Output of a DFT surrogate for known or invented materials (not calculations)

We ran ML-r2SCAN+rVV10 on I41/a CaWO4(112) on P21/c Ag2SiS3(001) (remark: this method failed a lab check) and found that its ideal work of separation (W_sep) is 0.44 J/m². When Y6In3Ag6Sn2As3 (space group Pc) is calculated with ML-r2SCAN+rVV10, the bulk modulus B is 82 GPa. We ran ML-r2SCAN with hybrid band edges on amorphous La0.7Ga0.3O1.29N0.14 on an InGaAs2 substrate (remark: a learned potential made the glass; this method failed a lab check) and found that its conduction band offset (barrier for electrons) is 2.40 eV. We ran ML-r2SCAN+rVV10 with HSE06 band edges on a substitutional Te impurity at the Se site (TeSe) in PaLi2K2Se4 (space group C2/m) (remark: further charges may be stable) and found that its (0/-) CTL above the VBM is 2.31 eV. When ML MoS2 contacted by TiC(100) is calculated with ML-r2SCAN+rVV10, the unrelaxed work of separation W_sep is 0.47 J/m². We ran an ML model of a learned potential on amorphous Sr56Sb44 oxide and found that its volumetric mass density is 4.47 g cm⁻³. When the Ru(0001)–SiO2(100) (rutile type) interface is calculated with ML-r2SCAN+rVV10 with HSE06 band edges, the Schottky barrier height for electrons is 2.78 eV. We ran ML-r2SCAN+rVV10 with HSE06 band edges on the Pt2B(0001)/tetragonal PbTiO3(100) interface (remark: this method failed a lab check) and found that its Schottky barrier height for electrons is 0.89 eV.